Rough figures, taken from calculations and perturbed at random.

Note that the approximate r²SCAN partition energy (inside Si0.5Ge0.5 less inside Si) for Sn incorporated on Ge or Si sites at the boundary between the Si₀.₅Ge₀.₅ layer and the underlying Si(110) (sheet concentration of 1.19×10¹⁴ atoms/cm²) (remark: the alloy is an ordered stand-in) is 0.03 eV.
At the approximate HSE level, the binding energy (positive if they attract) (between neutral defects) for a defect pair of a P-for-Si substitution and a vacancy on the O sublattice in hafnium orthosilicate (I4₁/amd, #141) is about 2.0 eV.
At the approximate HSE level, the binding energy (positive if they attract) (between neutral defects) for a defect pair of C on a lattice site and an interstitial Co atom in diamond cubic elemental silicon (Fd-3m, #227) is 0.2 eV.
Approximate HSE | interstitial Sn (Snᵢ) diffusion in diamond-cubic germanium (q = 0) (remark: The lowest form's or the saddle's largest moves, in the smaller cell and then in HSE06, add up to over 0.8 Å, so HSE06's value is less sure) | migration barrier (in all three dimensions) | about 1.2 eV
Approximate dielectric-dependent hybrid with spin–orbit coupling predicts the electron barrier from the first layer into the second for the Sr₀.₅Pb₀.₅Hf₀.₅Ge₀.₅O₃/NaTa₀.₇₅Nb₀.₂₅O₃ heterojunction, strained to SrTiO₃ (001) (remark: this method failed a lab check: barrier for electrons) to be about -1.4 eV.
Question: For a defect pair of a Zn-for-Al substitution and a Zn-for-Al substitution in corundum (aluminium oxide), what is the binding energy (positive if they attract) (Zn_Al(-1) + Zn_Al(-1) → Zn_Al–Zn_Al(-2)) in approximate PBE0? Answer: -0.08 eV.
Within the approximate HSE approximation, the binding energy (positive if they attract) (Mg_Si(-1) + N_C(+1) → Mg_Si–N_C(0)) for a defect pair of a Mg-for-Si substitution and a N-for-C substitution in 4H-carborundum takes the value about 1.6 eV.
[approximate r²SCAN] The migration barrier (in all three dimensions) for N migration by the interstitial mechanism in LaAlO3 (R-3c, rhombohedral, charge -1) is about 1.42 eV.
Based on approximate r²SCAN, the partition energy (inside Si0.5Ge0.5 less inside Si) for interstitial Na at the Si₀.₅Ge₀.₅/Si(001) interface (sheet concentration of 1.69×10¹⁴ atoms/cm²) (remark: the alloy is an ordered stand-in) is estimated at -0.22 eV.
Evaluating the binding energy (positive if they attract) (between neutral defects) for a defect pair of an Y-for-Zr substitution and an Y-for-Zr substitution in ordered Hf₀.₅Zr₀.₅O₂ (Pc, #7, compositionally ordered alloy) with approximate HSE gives about 0.7 eV.
For reference, the approximate r²SCAN energy relative to the main interface site (as an interstitial, in the interior of AlAs) for interstitial H at the AlAs/GaAs(001) interface (sheet concentration of 1.56×10¹⁴ atoms/cm²) (remark: a nearly equal site gives another shift) is about -0.03 eV.
The approximate r²SCAN result for the segregation energy (from the interior of GaN) of Sn in place of Al or Ga at the interface of Al0.25Ga0.75N on GaN(0001) (2.85×10¹⁴ per cm²) is about 0.00 eV.
Q: What is the approximate HSE06 with spin–orbit coupling segregation energy from the bulk for In for Ge in plane 1 (site 3, with 2 Ti, 1 Ge and 2 Si as neighbours) at a contact of amorphous Ti0.33(Si,Ge)0.67 on Si0.5Ge0.5, sample 3? A: about -1.21 eV.
